Machine-learning estimates, not calculations

## I41/a CaWO4(112) on C2221 Y3TaO7(110)
ML-r2SCAN+rVV10 results
separation work: 2.13 J/m²

## cubic SrTl (110)/tetragonal AlInP2 (112) [zincblende (110)]
ML-r2SCAN+rVV10 results
remark: this method failed a lab check: work of separation
separation work: 1.44 J/m²

## Sb(0001) on CaSnO3(001) (orthorhombic perovskite structure)
ML-r2SCAN+rVV10 results
remark: this method failed a lab check: a work of adhesion's change between two substrates
ideal work of separation (W_sep): 0.44 J/m²

## orthorhombic Fe3Al2Si4 (010)/rhombohedral SrNiF6 (10-10)
ML-r2SCAN+rVV10 results
remark: this method failed a lab check: work of separation
separation work: 3.32 J/m²

## Pbam Ru5Si3(010) on Fd-3m NdPt2(110)
ML-r2SCAN+rVV10 results
separation work: 4.01 J/m²

## bcc Mo (100)/α-Ti3SiC2 (10-12)
ML-r2SCAN+rVV10 results
separation work: 4.6 J/m²

## CoSi (001) with a RuAl (110) overlayer
ML-r2SCAN+rVV10 results
remark: this method has passed no lab check, and failed one on pairs that react
ideal work of separation (W_sep): 4.22 J/m²

## tetragonal ZnGa2Se4 (100)/PbFCl-type CaHBr (001)
ML-r2SCAN+rVV10 results
separation work: 0.19 J/m²

## ZrSi2 (001) with a Na (110) overlayer
ML-r2SCAN+rVV10 results
remark: this method has passed no lab check, and failed one on pairs that react
ideal work of separation (W_sep): 1.05 J/m²

## Pm-3m VTc(110) on Pm-3m BaNbO3(110)
ML-r2SCAN+rVV10 results
separation work: 2.33 J/m²

## cubic Co2MnSi (111)/L21 Co2MnAl (100)
ML-r2SCAN+rVV10 results
separation work: 4.65 J/m²

## hexagonal TaB2 (10-11)/trigonal Sb2Te (0001)
ML-r2SCAN+rVV10 results
separation work: 0.88 J/m²

## rock-salt ThSe (100)/L12 ThRh3 (111)
ML-r2SCAN+rVV10 results
separation work: 2.85 J/m²

## hexagonal TiB2 (10-11)/β′-TaRu (101)
ML-r2SCAN+rVV10 results
separation work: 4.27 J/m²

## CsCl-type HoHg (100)/hexagonal BaAg5 (11-21)
ML-r2SCAN+rVV10 results
separation work: 2.2 J/m²

## Im-3m V(110) on Immm Rb2PtS2(013)
ML-r2SCAN+rVV10 results
remark: this method failed a lab check: work of separation
separation work: 2.04 J/m²

## tetragonal BaZrN2 (001)/orthorhombic InBr (010)
ML-r2SCAN+rVV10 results
separation work: 0.49 J/m²

## C40 TaGe2 (0001)/CsCl-type ThTe (111)
ML-r2SCAN+rVV10 results
separation work: 2.51 J/m²

## hexagonal Zn (0001)/cubic MgPd (110)
ML-r2SCAN+rVV10 results
separation work: 1.89 J/m²

## Si2N2O (010) with a Ce (111) overlayer
ML-r2SCAN+rVV10 results
remark: this method failed its lab check
ideal work of separation (W_sep): 2.7 J/m²

## P4/mmm Ca3BN3(110) on P-1 HfZrO4(001) [baddeleyite (001)]
ML-r2SCAN+rVV10 results
separation work: 1.42 J/m²

## cubic TiIr3 (111)/C15 LuIr2 (111)
ML-r2SCAN+rVV10 results
separation work: 4.98 J/m²

## tetragonal LaOF (101)/cubic Mg2Ge (110)
ML-r2SCAN+rVV10 results
separation work: 0.92 J/m²

## cubic MgAg (110)/orthorhombic Nb3B4 (001)
ML-r2SCAN+rVV10 results
separation work: 2.72 J/m²

## I41md TaP(001) on Pa-3 PdSb2(100)
ML-r2SCAN+rVV10 results
separation work: 3.25 J/m²

## C49 ZrSi2 (010)/bcc V (100)
ML-r2SCAN+rVV10 results
separation work: 4.8 J/m²

## orthorhombic GeS (100)/monoclinic ZnWO4 (110)
ML-r2SCAN+rVV10 results
separation work: 0.47 J/m²

## Mg(0001) on Pd-ended PdCoO2(0001) (delafossite structure)
ML-r2SCAN+rVV10 results
remark: this method has passed no lab check, and failed one on pairs that react
ideal work of separation (W_sep): 3.84 J/m²

## Fm-3m Ag(111) on Pca21 PtGeSe(010)
ML-r2SCAN+rVV10 results
remark: this method failed a lab check: work of separation
separation work: 1.28 J/m²

## trigonal MgBe2N2 (0001)/spinel Mg2GeO4 (111)
ML-r2SCAN+rVV10 results
separation work: 1.57 J/m²

## fcc Pd (100)/orthorhombic Zr3AlN (010)
ML-r2SCAN+rVV10 results
separation work: 5.28 J/m²

## fcc Ni (100)/tetragonal LuPO4 (110)
ML-r2SCAN+rVV10 results
remark: this method failed a lab check: work of separation
separation work: 1.04 J/m²